Estimates for ideal, clean interfaces

According to ML-predicted r²SCAN+rVV10, Ti$_5$Al$_2$C$_3$(0001) deposited on calcium dialuminate (110) (remark: this method failed a lab check: work of separation) has a work of separation of 2.35 J/m². At the ML-predicted r²SCAN+rVV10 level, zinc fluoride (110) deposited on sodium sulfide (110) shows a work of separation of 1.3 J/m². According to ML-predicted r²SCAN+rVV10, monoclinic bismuth vanadate (010) deposited on rubidium hexachlorotellurate (100) has a work of separation of 0.29 J/m². According to ML-predicted r²SCAN+rVV10, tantalum nitride (10$\bar{1}$1) (P$\bar{6}$m2) deposited on cubic carbon(111) (remark: this method failed a lab check: work of separation) has a work of separation of 5.66 J/m². At the ML-predicted r²SCAN+rVV10 level, HoMg(110) deposited on silicon(100) (remark: this method failed a lab check: work of separation) shows a work of separation of 2.68 J/m². According to ML-predicted r²SCAN+rVV10, HoHg(100) deposited on calcium titanate (100) (remark: this method failed a lab check: work of separation) has a work of separation of 2.44 J/m². At the ML-predicted r²SCAN+rVV10 level, F-43m BeTe(110) on I-42m Cu2ZnGeSe4(101) shows a work of separation of 0.52 J/m². According to ML-predicted r²SCAN+rVV10, P4/mmm CuAu(110) on Pm-3m LaPb3(111) has a work of separation of 1.94 J/m². According to ML-predicted r²SCAN+rVV10, Fm-3m Co(110) on P21/c MoO2(100) has a work of separation of 2.14 J/m². At the ML-predicted r²SCAN+rVV10 level, praseodymium hexaboride (111) deposited on SrCaGe(100) (remark: this method failed a lab check: work of separation) shows a work of separation of 0.95 J/m². At the ML-predicted r²SCAN+rVV10 level, tantalum disilicide (0001) deposited on fcc cobalt(100) shows a work of separation of 5.26 J/m². At the ML-predicted r²SCAN+rVV10 level, R-3m RbDyS2(0001) on I4/m Ga2Te5(100) shows a work of separation of 0.33 J/m². According to ML-predicted r²SCAN+rVV10, MgPd(110) deposited on indium monotelluride (111) has a work of separation of 1.42 J/m². At the ML-predicted r²SCAN+rVV10 level, tantalum nitride (10$\bar{1}$1) (P$\bar{6}$m2) deposited on GST124(0001) (remark: this method failed a lab check: work of separation) shows a work of separation of 2.09 J/m². According to ML-predicted r²SCAN+rVV10, yttrium diboride (10$\bar{1}$1) deposited on SrPd$_5$(0001) has a work of separation of 3.77 J/m². According to ML-predicted r²SCAN+rVV10, P4/mmm MnPt(110) on Pnma PtSi(101) has a work of separation of 3.4 J/m². According to ML-predicted r²SCAN+rVV10, V$_3$Sn(100) deposited on cadmium cyanamide (01$\bar{1}$2) (remark: this method failed a lab check: work of separation) has a work of separation of 1.63 J/m². At the ML-predicted r²SCAN+rVV10 level, P4/mbm Mo3B2(201) on P-43n Ag3PO4(110) (remark: this method failed a lab check: work of separation) shows a work of separation of 2.33 J/m². According to ML-predicted r²SCAN+rVV10, dimolybdenum nitride (001) deposited on DyNiSb(110) (remark: this method failed a lab check: work of separation) has a work of separation of 2.57 J/m². At the ML-predicted r²SCAN+rVV10 level, Pm-3m YbPd(110) on P3221 SiO2(10-11) (remark: this method failed a lab check: work of separation) shows a work of separation of 2.85 J/m². According to ML-predicted r²SCAN+rVV10, Zr$_2$InN(0001) deposited on aluminum fluoride (0001) (remark: this method failed a lab check: work of separation) has a work of separation of 1.77 J/m². According to ML-predicted r²SCAN+rVV10, SmSI(0001) deposited on tetragonal barium titanate (100) has a work of separation of 0.38 J/m². At the ML-predicted r²SCAN+rVV10 level, niobium(110) on top of graphite-type carbon(0001) (remark: this method failed its lab check) shows a work of separation of 1 J/m². According to ML-predicted r²SCAN+rVV10, R-3m HgIn(01-12) on Pm-3n Mo3Ge(100) has a work of separation of 2.46 J/m². At the ML-predicted r²SCAN+rVV10 level, Sb$_2$Te(0001) deposited on AuZn(110) shows a work of separation of 0.81 J/m². According to ML-predicted r²SCAN+rVV10, I4/mmm Ba2ZrO4(001) on P-3m1 Ba3MgNb2O9(01-11) has a work of separation of 2.77 J/m². At the ML-predicted r²SCAN+rVV10 level, nickel germanide (001) deposited on tetragonal hafnium oxide (100) (remark: this method failed a lab check: work of separation) shows a work of separation of 1.49 J/m². At the ML-predicted r²SCAN+rVV10 level, Pm-3m TbHg(100) on R3m GeTe(11-20) (remark: this method failed a lab check: work of separation) shows a work of separation of 2.42 J/m². At the ML-predicted r²SCAN+rVV10 level, PZT 50/50 (110) [perovskite (100)] deposited on chromium nitride (100) shows a work of separation of 2.87 J/m². According to ML-predicted r²SCAN+rVV10, Pd$_{13}$Te$_3$(100) deposited on holmium monosulfide (100) has a work of separation of 2.19 J/m². According to ML-predicted r²SCAN+rVV10, scandium diboride (0001) deposited on Nb$_3$Te(110) has a work of separation of 7.31 J/m². At the ML-predicted r²SCAN+rVV10 level, NbGa$_3$(001) deposited on Ta$_3$AlC$_2$(0001) shows a work of separation of 4.6 J/m².